Estimated by a model fitted to DFT

## ZnSe, +1 state of interstitial Te atoms, zinc-blende
surrogate r2SCAN results
migration barrier: 0.81 eV

## monoclinic HfO2, Ta_Hf-Ni_i pair
ML-HSE06 results
remark: shallow levels aren't counted
E(+2/+1) − E_VBM: 2.91 eV

## θ-Al2O3, Ta_Al-N_i complex
ML-estimated HSE06 results
remark: shallow levels aren't counted
ε(+3/+2) above the valence band maximum: 0.74 eV

## β-Si3N4, single Si vacancy paired with the Lu_Si substitutional defect at nearest-neighbour distance
surrogate HSE06 results
remark: shallow levels aren't counted
transition level for +1/0 relative to the VBM: 0.67 eV